Values estimated by a neural network (not simulated directly).

Calculations on Cl24 Ni1 Sc7 V1 Zr7 (#12) with ML-r2SCAN+rVV10 shifted to the HSE06 gap yield a direct-transition absorption onset at α = 1 × 10⁴ cm⁻¹ of 1.25 eV.
Calculations on Ni3In2O6 (nickel indium oxide) (#2) with ML-r2SCAN+U yield a modulus of elasticity of 196 GPa.
With ML-r²SCAN, we obtain for CaHfN2 (calcium hafnium nitride) (#62) a summed IR intensity ΣI_IR of 5948 km/mol.
Calculations on AuCoSnS4 (gold cobalt tin sulfide) (#74) with ML-r²SCAN yield an elastic constant C11 of 143 GPa.